Estimated by a model fitted to DFT

formula & method & remark & work of separation [J/m²] \\
\hline
NbB (111) (Cmcm)/YZn (110) (Pm$\bar{3}$m) stack & surrogate r²SCAN+rVV10 & - & 3.09 \\
Pnma Mg2SiO4(010) on P63mc ZnO(10-10) & surrogate r²SCAN+rVV10 & - & 1.65 \\
Ta$_2$C (10$\bar{1}$0) (P$\bar{3}$m1)/NiF$_2$ (110) (P4$_2$/mnm) stack & surrogate r²SCAN+rVV10 & this method failed a lab check: work of separation & 1.82 \\
P-6m2 WC(10-11) on P-6m2 MoP(10-11) & surrogate r²SCAN+rVV10 & - & 4.2 \\